Estimates, from a fitted model

Recall that the ML-estimated static dielectric constant of RbLi7Ge2O8 (C2/m) is 5.9.
Recall that the ML-estimated band gap energy of YFe0.3Cr0.7O3 is 2.16 electron volts.
Recall that the ML-estimated band gap energy of Ba₃Ta₂S₉ is 1.01 electron volts.
Recall that the ML-estimated a-axis lattice constant of hexagonal GdSn₃Pd₂ (#191) is 7.2 Å.
Recall that the ML-estimated thermal conductivity of K₆S₁₀O₃₃ is 3.15 W/(m K).
Recall that the ML-estimated band gap energy of Ca₀.₈Gd₀.₂O₂ is 4.84 electron volts.
Recall that the ML-estimated a-axis lattice constant of tetragonal Ta₂Si₂Sn₂OF₂ (#139) is 4.35 Å.
Recall that the ML-estimated C_11 of MnFeNi is 142 GPa.